Compound & Symmetry & Theory & Electronic contribution to the dielectric constant \\
\hline
barium strontium yttrium oxide (Ba2SrY2O6) & I4/mmm, tetragonal & ML-r2SCAN+U and HSE06 & 3.6 \\
C10H9NO & P21, monoclinic & ML-HSE06 hybrid DFT & 2.9 \\